Machine-learning estimates, not calculations

- AlN (P63mc), 0 state of vacancy-mediated Mo_Al (V_Al partner), wurtzite: surrogate r2SCAN diffusion barrier 3.23 eV
- monoclinic ZrO2 (P21/c), interstitial O directly beside Ga occupying one Zr site: ML-predicted HSE06 (remark: shallow levels aren't counted) -1/-3 ionization level above the VBM 2.7 eV
- monoclinic HfO2 (P21/c), one F atom in an interstitial position and the Nb_Hf substitutional defect side by side: estimated HSE06 binding energy of the 0 complex 0.35 eV
- cubic diamond (C), Zn occupying one C site adjacent to one Al atom in place of a host C atom: ML-predicted HSE06 binding energy (positive if they attract) (Al_C(-1) + Zn_C(-1) → Al_C–Zn_C(-2)) -0.24 eV
- bulk hexagonal BN, single Ca atom replacing B and B substituting for N on neighbouring sites: ML-predicted HSE06 (remark: shallow levels aren't counted) location of ε(-2/-3) above the valence band edge 5.18 eV
- Hf0.5Zr0.5O2 in hafnia's polar orthorhombic form, with Hf and Zr in alternate (001) planes, C in place of one O atom next to S at an O site: ML-predicted HSE06 charge-neutral pair binding energy 1.56 eV
- beta-Si3N4, C on Si's site next to Zr on Si's site: estimated HSE06 binding energy (positive if they attract) (C_Si(0) + Zr_Si(0) → C_Si–Zr_Si(0)) 0.73 eV
- 4H-SiC (P63mc), P_C-V_Si pair: estimated HSE06 pair binding energy (P_C(+1) + v_Si(-3) → P_C–v_Si(-2)) 3.43 eV
- wurtzite ZnO, Nb_Zn-Te_O complex: ML-predicted HSE06 binding energy (positive if they attract) (between neutral defects) 0.27 eV
- zircon, ZrSiO4, Li-on-Si substitution next to Se at a site normally held by O: surrogate HSE06 binding energy of the -3 complex 0.65 eV
- wurtzite GaN, Mn_i-Ni_i complex: estimated HSE06 binding energy at E_F = the conduction band's bottom 0.53 eV
- garnet Y3Al5O12, Ta atom at an interstitial site carrying total charge +5: ML-HSE06 migration barrier 1.81 eV
- silicon, nearest-neighbour configuration of the Pt-on-Si substitution and one Fe atom in an interstitial position: ML-HSE06 binding energy (positive if they attract) (Pt_Si(0) + Fe_i(+1) → Pt_Si–Fe_i(+1)) 0.71 eV
- 3C-GaP, Y on the Ga site paired with interstitial P: ML-HSE06 binding energy (attraction positive) for Y_Ga(0) + P_i(-1) → Y_Ga–P_i(-1) 0.34 eV
- cuprite Cu2O, Ga interstitial carrying total charge +3: estimated HSE06 migration enthalpy 0.6 eV
- rutile SnO2 (P42/mnm), interstitial Li directly beside Zn substituting for Sn: surrogate HSE06 binding energy (positive if they attract) (Zn_Sn(-2) + Li_i(+1) → Zn_Sn–Li_i(-1)) 1.45 eV
- HfSiO4 (I41/amd), P_O-Sc_Hf pair: ML-HSE06 (remark: shallow levels aren't counted) E(+2/0) − E_VBM 2.49 eV
- α-Al2O3, substitutional S on the O site next to a single N atom replacing O: ML-predicted HSE06 binding energy (positive if they attract) (N_O(+1) + S_O(+2) → N_O–S_O(+3)) 1.75 eV
- rutile GeO2 (P42/mnm), nearest-neighbor pair of a H_i interstitial and substitutional copper on the germanium sublattice: estimated HSE06 (remark: shallow levels aren't counted) ε(+1/0) − E_V 0.39 eV
- zinc-blende ZnS (F-43m), Ge on the Zn site paired with a Mo atom occupying a Zn site: surrogate HSE06 binding energy (positive if they attract) (Ge_Zn(0) + Mo_Zn(-1) → Ge_Zn–Mo_Zn(-1)) 0.32 eV
- wurtzite BeO, lutetium in place of one beryllium atom paired with a V_Be vacancy: ML-predicted HSE06 pair binding energy (Lu_Be(+1) + v_Be(-1) → Lu_Be–v_Be(0)) 1.71 eV
- zinc blende Si0.5Ge0.5, vanadium atom occupying a germanium lattice site complexed with a silicon vacancy defect, compositionally ordered alloy: ML-estimated HSE binding energy ((vanadium_Ge–v_Si)^{+} from vanadium_Ge^{+} + v_Si^{0}, energy released on pairing) 0.86 eV
- zinc-blende CdTe (F-43m), first-neighbour pair formed by Mn on the Cd sublattice and an extra C atom between lattice sites: ML-predicted HSE06 binding energy at E_F = mid-gap 0.53 eV
- bixbyite Sc2O3, +3 state of Y interstitial: estimated r2SCAN migration enthalpy 2.11 eV
- tetragonal SrTiO3, P-on-Ti substitution immediately neighbouring the Cu interstitial: surrogate HSE06 binding energy evaluated at the host's own trapped hole's level 0.23 eV
- alpha-quartz SiO2 (P3221), Nb at a Si site beside Li at a Si site: ML-estimated HSE06 (remark: shallow levels aren't counted) transition level above valence band (0/-1) 3.25 eV
- zinc-blende InP (F-43m), V_P defect immediately neighbouring one Co atom in an interstitial position: ML-HSE06 (remark: shallow levels aren't counted) +2/+1 ionization level above the VBM 0.61 eV
- GaSb, 0 state of interstitial Mn, zinc-blende: ML-predicted r2SCAN long-range migration barrier 0.48 eV
- InGaZnO4 (P2/m), complex of a Cd atom occupying an In site and Hf replacing a Zn atom, an ordered alloy: ML-estimated HSE06 binding energy with pair and constituents neutral 3.12 eV
- In2O3 (Ia-3), interstitial germanium diffusion, bixbyite, charge 0: ML-HSE06 migration barrier 1.07 eV
- Ge (Fd-3m), Ta migration by the interstitial mechanism, diamond-cubic, charge +2: estimated r2SCAN migration barrier 1.64 eV
- sinoite (Si2N2O), oxygen at a nitrogen site beside substitutional arsenic on the oxygen sublattice: ML-estimated HSE06 neutral complex dissociation energy 3.35 eV